Provenance: each value below was estimated by a machine-learned model emulating the named method, and none was calculated or measured. Some random noise has been added.

If you need the interfacial work of separation for the Cr(110)/sinoite-type Si2N2O(110) interface after the addition of B at 0.58 monolayer coverage (remark: this method failed its lab check), ML-estimated r2SCAN+rVV10 gives 2.3 J/m².
Using ML-estimated r2SCAN, we find that the interfacial work of separation (both surfaces relaxed, impurity retained by the one that binds it more strongly) for an overlayer of Cd(0001) on ZrO2(101) (tetragonal zirconia structure) with C at an areal density of 11.0 nm^-2 at the buried interface (remark: not checked against measurements) is 0.1 J/m2.
For reference, the ML-estimated r2SCAN work of separation (relaxed separated slabs minus the joined interface, per unit area, with the impurity on its preferred side) for an overlayer of TiN(001) on pseudobrookite-type Ta3N5(110) with Cl at an areal density of 4.4 nm^-2 at the buried interface (remark: not checked against measurements) is 0.23 J/m².
Method: ML-estimated r2SCAN+rVV10; property: relaxed separation work; structure: rhombohedral trifluoride-type AlF3(10-10) covered first with 8.3e14 S atoms per square centimetre and then with Cu3Au(111) (remark: this method failed a lab check: a work of adhesion's change between two substrates); value: about 0.3 J/m².
ML-estimated r2SCAN+rVV10 puts the relaxed separation work (lower of the values for leaving the impurity on the film or on the substrate) for Cr(110) bonded to wurtzite-type ZnO(10-10) with C at an areal density of 4.0 nm^-2 in between (remark: this method failed a lab check: a work of adhesion's change between two substrates) at 1.6 J/m2.
Entry for the Cr(110)/C-ended tungsten carbide-type WC(0001) boundary decorated with a sheet density of 9.6e14 N atoms per cm² (remark: this method has passed no lab check, and failed one on pairs that react): ML-estimated r2SCAN+rVV10 relaxed adhesion energy (work per area to split the interface, minimized over which surface keeps the impurity) = about 3.9 J/m2.
With ML-estimated r2SCAN, the relaxed separation energy per unit area for In(101) in contact with LiNbO3(11-20) (lithium niobate structure) across an interface containing O at 0.83 monolayer coverage (remark: not checked against measurements) is about 1.0 J/m2.
The predicted relaxed separation work (lower of the values for leaving the impurity on the film or on the substrate) for a film of Co(0001) on TiC(110) (rock salt structure) with Al at 2/3 monolayer coverage at the interface (remark: not checked against measurements), using ML-estimated r2SCAN, is 3.5 J/m2.
The entry for Ca(111) bonded to N-ended Ta2N(11-21) (ε-Fe2N structure) with B impurities at 2.0e14 cm⁻² in between (remark: not checked against measurements) records the ML-estimated r2SCAN relaxed separation work as 2.2 J/m².
The relaxed separation energy per unit area for the TiAl(101)-on-CaO(001) (rock salt structure) interface carrying Cl at 0.10 monolayer coverage (remark: not checked against measurements), according to ML-estimated r2SCAN, is 0.3 J/m2.
